| Formula | Space group | Functional | Density of states at the Fermi level [per eV per atom] |
|---|---|---|---|
| Ga5Ru6Ti | Cmmm, no. 65 | ML-r2SCAN meta-GGA | 0.79 |